Machine-learning estimates:

ML-HSE06 gives RbGeBi3Te2Se4 [P2_1/c, monoclinic] an optical dielectric constant of 13.